Surrogate-model predictions

When La on Hf's site next to interstitial Hf in monoclinic HfO2 [P21/c] is calculated with ML-estimated HSE06 hybrid DFT (remark: shallow levels aren't counted), the trap level Et − Ev (-1/0) is 5.03 eV.
When the B–Co complex (B_Si–Co_i) in 4H-SiC is calculated with ML-HSE06 hybrid DFT (remark: shallow levels aren't counted), the trap level Et − Ev (-1/0) is 3.05 eV.
When the Al–B complex (Al_Hf–B_Zr) in ZrHfO4 [Pc] (an ordered alloy) is calculated with ML-HSE06 hybrid DFT (remark: shallow levels aren't counted), the trap level Et − Ev (0/+1) is 0.81 eV.
When the Sn–Ta complex (Sn_Al–Ta_Al) in α-Al2O3 is calculated with ML-estimated HSE06 hybrid DFT (remark: shallow levels aren't counted), the trap level Et − Ev (+2/+3) is 4.16 eV.